compound, symmetry, method, constant-volume specific heat capacity at 298 K [J/(g K)]
CaNi₂F₆, "P2/m, monoclinic", ML-r2SCAN+U, 0.71
ZnGaON, R3m, ML-r²SCAN, 0.46
Ba₂SrSi₄B₂O₁₄, "I-42m, tetragonal", ML-r²SCAN, 0.50
MgTaO₃F, "P-1, triclinic", ML-r²SCAN, 0.42
Ra2GeSi3O10, P21, ML-r²SCAN, 0.36
LaFeGa2O6, Imm2, ML-r²SCAN, 0.45
K₂PtS₂, "Immm, orthorhombic", ML-r²SCAN, 0.35
SnTa3S6, P6322, ML-r²SCAN, 0.26
SrSnSiS4, P21/m, ML-r²SCAN, 0.43
CrO₃, "Pc, monoclinic", ML-r²SCAN, 0.70
Ba₇Cr(GaO₃)₆, "P-1, triclinic", ML-r2SCAN+U, 0.38
BaB₅O₇F₃, "Cmc2₁, orthorhombic", ML-r²SCAN, 0.63
Bi₂PbO₄, "P4/ncc, tetragonal", ML-r²SCAN, 0.22
Ho₆CuAsSeS₁₀, "C2/c, monoclinic", ML-r²SCAN, 0.29
CuMg₂HfSe₄, "I-42m, tetragonal", ML-r²SCAN, 0.31
Cs2CuMnF6, P4/nmm, ML-r2SCAN+U+rVV10, 0.46